Values estimated by a neural network for materials that may not exist.

We ran ML-r2SCAN on Gd2ScAlO6 (P21/c, #14) and found that its K0 is 194 GPa.
We ran ML-r2SCAN on Ba2Mg6Te3 (P-62m, #189) and found that its K0 is 30 GPa.